CaMgCu(PO4)2 (space group P-1)
functional: ML-r2SCAN+U
highest longitudinal-optic mode frequency at the Brillouin zone centre: 1192 cm⁻¹